# ML estimates for materials that may not exist

Q: What does ML-hybrid DFT (HSE06) give for the (100) surface of Ba3Ca2O5 (P4) (from the bulk band edges)?
A: The IP is 3.86 eV.